Predictions of a model fitted to DFT for known or invented materials (not calculations)

| crystal | space group | functional | mean linear CTE at 300 K [ppm/K] |
|---|---|---|---|
| rhombohedral Zr₁₀Si₃Ge₃Sb₂ | R3̄m | ML-r2SCAN+rVV10 | 8 |
| cubic Ti₂Rh₆Si | Fm3̄m | ML-DFT-r2SCAN | 8 |
| triclinic C₈H₁₄NO₇V | P1̄ | ML-DFT-r2SCAN | 23 |
| tetragonal Pb₄HfSi₃O₁₂ | I4mm | ML-DFT-r2SCAN | 6 |